Calculated results with some random noise added

monoclinic zirconium oxide in P2_1/c, Ca(Zr)-Ta(Zr) by approximate hybrid DFT (HSE06) -> (2-/-) defect level above the top of the valence band 5.02 eV
sapphire (aluminium oxide), N(O)-Va(O) by approximate hybrid DFT (HSE06) -> E_b (isolated defects minus complex) for N(O)′ + Va(O)• -> (N(O)–Va(O))× 1.26 eV
monoclinic hafnium dioxide in P2_1/c, S(O)-Ta(Hf) by approximate hybrid DFT (HSE06) (remark: a level of S_O–Ta_Hf may be missing) -> (-/0) defect level above the top of the valence band 5.09 eV
4H-carborundum, Va(Si)-Va(Si) by approximate hybrid DFT (HSE06) (remark: v_Si–v_Si(-1) can rearrange into a lower defect; v_Si–v_Si(-2) can rearrange into a lower defect; the host may rearrange around v_Si–v_Si(-1)) -> (2-/-) defect level above the top of the valence band 2.5 eV